All values below are estimates from a machine-learned model of what the named method would give, not calculations or measurements. Some random noise has been added.

Next is a Ba–Mn defect pair (Ba_Si–Mn_i) in elemental silicon (Si), where ML-hybrid DFT (HSE06) puts the binding energy (positive if they attract) (between neutral defects) at about 2.3 eV.
Result for N on O's site next to Re on Hf's site in monoclinic HfO2 (P21/c), ML-hybrid DFT (HSE06) level, E$_{bind}$ (neutral pair from neutral constituents, positive means attraction): about 2.3 eV.
The ML-DFT (r2SCAN) best-site segregation energy (interface minus semiconductor interior) for the GdSi2/Si (110) interface with the Nb interstitial (remark: an idealized interface) is -2.6 eV.
Q: What is the ML-hybrid DFT (HSE06) E_b (energy cost of separating the pair) for neutral pair from neutral constituents for the As_Si–N_Ge center in zinc blende Si0.5Ge0.5 (ordered alloy phase)? A: about 1.94 eV.
ML-DFT (r2SCAN) puts the relaxed separation energy per unit area for tugarinovite-structured MoO2 (-101) coated with Bi (0001), with 3.0 atoms of S per square nanometre at the boundary (remark: not checked against measurements) at 0.02 J/m².
If ML-DFT (r2SCAN) is used for the Te-on-Si substitution where TiCu2Al meets Si (111) (remark: an idealized interface), the resulting segregation energy (minimum dopant energy over interface sites minus its energy within the semiconductor) is about -1.91 eV.
Within the ML-hybrid DFT (HSE06) approximation, the binding energy (positive if they attract) (between neutral defects) for an As<sub>O</sub>-H<sub>O</sub> pair in rutile O<sub>2</sub>Sn (P4<sub>2</sub>/mnm, no. 136) takes the value 0.5 eV.
Based on ML-DFT (r2SCAN), the work of separation (relaxed separated slabs minus the joined interface, per unit area, with the impurity on its preferred side) for Ga (010) deposited over 1.0e15 S atoms per square centimetre on TiO2 (110) (rutile type) (remark: not checked against measurements) is estimated at 0.5 J/m².
The short answer is that the ML-hybrid DFT (HSE06) binding energy (neutral defects, positive if bound) for the (Ag_i–Mo_i) defect complex in h-boron nitride (P6_3/mmc) is 1.61 eV.
Using ML-hybrid DFT (HSE06), we find that the total neutral-cluster binding energy for the vacancy-centred Te3BeV cluster in silicon (Si) is 9.93 eV.
ML-r2SCAN+rVV10 predicts the interfacial work of separation for the Cu (001)/rock salt-structured ZrC (110) boundary decorated with H at 1/4 monolayer coverage (remark: this method has passed no lab check, and failed one on pairs that react) to be 2.58 J/m².
